{"compound": "CdCl2 (0001) (R-3m) on a BaSiN2 (010) (Cmce) substrate", "method": "ML-r²SCAN+rVV10", "remark": "this method failed a lab check", "ideal work of separation [J/m2]": 0.40}
{"compound": "LaYO3 (100) (Pnma) on an InSe (0001) (R3m) substrate", "method": "ML-r²SCAN+rVV10", "remark": "this method failed a lab check", "ideal work of separation [J/m2]": 0.35}
{"compound": "AlSb (110) (F-43m) on a RuP2 (010) (Pnnm) substrate, fit 2", "method": "ML-r²SCAN+rVV10", "remark": "this method failed a lab check", "ideal work of separation [J/m2]": 1.35}
{"compound": "TiSi2 (010) (Cmcm) on a TaC (100) (Fm-3m) substrate", "method": "ML-r²SCAN+rVV10", "remark": "this method failed a lab check", "ideal work of separation [J/m2]": 2.46}
{"compound": "Ca3VN3 (010) (Cmcm) on a Ga2O3 (0001) (R-3c) substrate", "method": "ML-r²SCAN+rVV10", "remark": "this method failed a lab check", "ideal work of separation [J/m2]": 2.19}
{"compound": "Cu3Au (111) (Pm-3m) on a LiAlSi (110) (F-43m) substrate", "method": "ML-r²SCAN+rVV10", "remark": "this method failed a lab check", "ideal work of separation [J/m2]": 2.14}
{"compound": "P42/mnm IrO2(110) on I4/mcm W2B(001), fit 2", "method": "ML-r²SCAN+rVV10", "remark": "this method failed a lab check", "ideal work of separation [J/m2]": 4.91}
{"compound": "Mg2Sn (111) (Fm-3m) on a Sr3BiN (100) (Pm-3m) substrate", "method": "ML-r²SCAN+rVV10", "remark": "this method failed a lab check", "ideal work of separation [J/m2]": 1.18}
{"compound": "TiO2 (110) (P42/mnm) on a SrTl (110) (Pm-3m) substrate", "method": "ML-r²SCAN+rVV10", "remark": "this method failed a lab check", "ideal work of separation [J/m2]": 1.72}
{"compound": "Zr5Si3 (10-11) (P63/mcm) on a TiCoSb (110) (F-43m) substrate", "method": "ML-r²SCAN+rVV10", "remark": "this method failed a lab check", "ideal work of separation [J/m2]": 3.05}
{"compound": "W2B (001) (I4/mcm) on a CaP (10-10) (P-62m) substrate", "method": "ML-r²SCAN+rVV10", "remark": "this method failed a lab check", "ideal work of separation [J/m2]": 2.91}
{"compound": "P-3m1 La2O2S(0001) on Fm-3m Mg2Si(111)", "method": "ML-r²SCAN+rVV10", "remark": "this method failed a lab check", "ideal work of separation [J/m2]": 0.85}
{"compound": "CaZrO3 (010) (Pnma) on a Mg2NF (001) (I41/amd) substrate", "method": "ML-r²SCAN+rVV10", "remark": "this method failed a lab check", "ideal work of separation [J/m2]": 2.49}
{"compound": "Nb2Se3 (10-1) (P21/m) on a PbZrO3 (011) (Pbam) substrate", "method": "ML-r²SCAN+rVV10", "remark": "this method failed a lab check", "ideal work of separation [J/m2]": 0.64}
{"compound": "I4/mmm Ba2SnO4(001) on P42/mnm GeO2(100), fit 2", "method": "ML-r²SCAN+rVV10", "remark": "this method failed a lab check", "ideal work of separation [J/m2]": 0.39}
{"compound": "YSi2 (10-10) (P6/mmm) on a Ca2SiO4 (100) (Pnma) substrate, fit 2", "method": "ML-r²SCAN+rVV10", "remark": "this method failed a lab check", "ideal work of separation [J/m2]": 0.76}
{"compound": "P63/mmc Dy(10-11) on Pnma SrHfO3(001), fit 2", "method": "ML-r²SCAN+rVV10", "remark": "this method failed a lab check", "ideal work of separation [J/m2]": 1.98}
{"compound": "TiN (100) (Fm-3m) on a CaZrO3 (010) (Pnma) substrate", "method": "ML-r²SCAN+rVV10", "remark": "this method failed a lab check", "ideal work of separation [J/m2]": 2.42}
{"compound": "F-43m CdTe(110) on P21/c Ba2TiO4(10-1)", "method": "ML-r²SCAN+rVV10", "remark": "this method failed a lab check", "ideal work of separation [J/m2]": 0.61}
{"compound": "Cu3TaS4 (110) (P-43m) on a RhTe (10-10) (P63/mmc) substrate", "method": "ML-r²SCAN+rVV10", "remark": "this method failed a lab check", "ideal work of separation [J/m2]": 0.68}
{"compound": "SnO (001) (P4/nmm) on a ZnGa2O4 (110) (Fd-3m) substrate", "method": "ML-r²SCAN+rVV10", "remark": "this method failed a lab check", "ideal work of separation [J/m2]": 0.69}
{"compound": "TaSe3 (001) (P21/m) on a Cs2HgO2 (001) (I4/mmm) substrate, fit 2", "method": "ML-r²SCAN+rVV10", "remark": "this method failed a lab check", "ideal work of separation [J/m2]": 0.32}
{"compound": "Fm-3m CoSi2(110) on Fm-3m Cs2PtCl6(111)", "method": "ML-r²SCAN+rVV10", "remark": "this method failed a lab check", "ideal work of separation [J/m2]": 0.43}
{"compound": "MoSe2 (0001) (P63/mmc) on an AlInN2 (010) (Pmc21) [wurtzite (10-10)] substrate", "method": "ML-r²SCAN+rVV10", "remark": "this method failed a lab check", "ideal work of separation [J/m2]": 0.53}
{"compound": "Au (111) (Fm-3m) on an In2Si2O7 (110) (C2/m) substrate", "method": "ML-r²SCAN+rVV10", "remark": "this method failed a lab check", "ideal work of separation [J/m2]": 0.78}
{"compound": "P63/mmc Zn(0001) on P-1 HfZrO4(001) [baddeleyite (001)], fit 2", "method": "ML-r²SCAN+rVV10", "remark": "this method failed a lab check", "ideal work of separation [J/m2]": 0.60}
{"compound": "Pb (110) (Fm-3m) on a GaPO4 (10-10) (P3121) substrate, fit 2", "method": "ML-r²SCAN+rVV10", "remark": "this method failed a lab check", "ideal work of separation [J/m2]": 0.46}
{"compound": "Pnma GeSe(100) on P63mc CdS(0001)B, fit 2", "method": "ML-r²SCAN+rVV10", "remark": "this method failed a lab check", "ideal work of separation [J/m2]": 0.48}
{"compound": "La (0001) (P63/mmc) on a CdS (11-20) (P63mc) substrate", "method": "ML-r²SCAN+rVV10", "remark": "this method failed a lab check", "ideal work of separation [J/m2]": 2.03}
{"compound": "Nb (110) (Im-3m) on a CuBS2 (110) (I-42d) substrate", "method": "ML-r²SCAN+rVV10", "remark": "this method failed a lab check", "ideal work of separation [J/m2]": 2.53}
{"compound": "PtIn2 (110) (Fm-3m) on a SiC2N4 (100) (Pn-3m) substrate, fit 2", "method": "ML-r²SCAN+rVV10", "remark": "this method failed a lab check", "ideal work of separation [J/m2]": 1.09}
{"compound": "P21212 Pd7Se4(100) on Pnma CsPbBr3(010)", "method": "ML-r²SCAN+rVV10", "remark": "this method failed a lab check", "ideal work of separation [J/m2]": 0.88}